Formula	Symmetry	Method	Effective mass of electrons [m0]
yttrium(III) sulfate	Pbcn	ML-r2SCAN	3
C6H8CdN10O2	Fdd2	ML-r2SCAN	12